Estimates, from a fitted model

# ML-estimated low-frequency dielectric constant; ML-estimated band gap [electronvolts]; ML-estimated formation enthalpy per atom [eV/atom]; ML-estimated Debye temperature θ_D [K]
O₆PbSnTe: 20.2 3.44 -1.48 328
WFe(BiO3)2: 38.4 1.46 -1.61 275
ClCsO₇Tb₂: 10.3 5.27 -2.23 285
LiNbCuO₄ (lithium niobium copper oxide): 16.7 2.48 -2.23 485
PbTi0.5Hf0.5O3: 383 3.54 -2.62 292
HoZnO₃ (holmium zinc oxide): 15.6 4.05 -2.81 409
Rb₂HgSnS₄ (rubidium mercury tin sulfide): 9.6 2.69 -0.89 164
ZnGeO3: 13.2 4.75 -1.94 491
Cu0.6Ba2.4BPO3 (P63/mmc): 13.2 1.94 -2.40 295
Ti₀.₂Fe₀.₀₅Zr₀.₂₅Hf₀.₂₅Sn₀.₂₅O₂: 28.2 3.07 -3.05 497
Al6AsO5: 10.8 2.82 -2.31 546
CeDyO₃ (cerium dysprosium oxide): 21.3 2.83 -3.88 382
Sr3CaNb2O9: 32.8 3.88 -3.25 464
Ca₁.₇₃La₀.₂₇RhO₄ (calcium lanthanum rhodium oxide): 15.6 1.05 -2.41 434
Dy₂MnCoO₆ (dysprosium manganese cobalt oxide): 16.4 1.44 -2.85 424
Tb₂CuO₄ (terbium copper oxide): 16.7 1.52 -3.01 388
MgAs2: 13.3 1.58 -0.41 267
trigonal SrSn₂P₂ (strontium tin phosphide) (P3̄m1): 22.9 0.73 -0.62 279
ErCu₂O₅ (erbium copper oxide): 13.1 1.23 -1.76 428
Y2HfLa2O8: 22.3 4.98 -3.89 447
AlKO₈Te₂: 8.8 3.37 -1.77 385
Ba₃ScRhS₆ (barium scandium rhodium sulfide): 14.3 1.54 -1.93 270
AsO₅SbSr: 10.3 3.78 -2.08 304
Al0.97Fe0.03HO2: 8.7 4.55 -2.55 880